Calculated results with some random noise added

Calculations on C on O's site next to Y on Hf's site in monoclinic HfO2 (P21/c) with approximate HSE06 (remark: C_O–Y_Hf(+5) has rearranged away from the named sites; C_O–Y_Hf(+5) may not be converged) yield an E_CBM - E(5+/3+) of 3.76 eV.
With approximate HSE06, we obtain for O on P's site next to interstitial H in zinc-blende GaP (F-43m) an E_CBM - E(2+/0) of 2.11 eV.
With approximate HSE06, we obtain for the F_O–Sr_Hf complex in ordered Hf₀.₅Zr₀.₅O₂ (Pc, No. 7) (modeled as an ordered alloy) an E_CBM - E(−/3−) of 0.33 eV.
Calculations on the S_N–V_N complex in wurtzite GaN (P6₃mc, No. 186) with approximate HSE06 yield a donor ionization energy (+/0) of 0.65 eV.
Calculations on vanadium on the Si site neighboring a vacancy on the C sublattice in 4H-SiC with approximate HSE06 yield an E_CBM - E(0/−) of 1.29 eV.
With approximate HSE06, we obtain for the V_O–V_O complex in corundum (Al₂O₃) a donor ionization energy (+/0) of 4.22 eV.